At the ML-r²SCAN+rVV10 level, CaMg3Sc3Co3Bi2 (space group Cmcm) shows an Im ε_inter at ħω = 0.75 eV of 22.4. According to ML-r2SCAN, SbMo2 (space group I4/mmm) has an Im ε_inter at ħω = 0.75 eV of 20.0. According to ML-r2SCAN, ScAgAu2 (space group Fm-3m) has an Im ε_inter at ħω = 0.75 eV of 48.9. According to ML-r2SCAN, Y3AgAl3In2 (space group P-1) has an Im ε_inter at ħω = 0.75 eV of 34.5.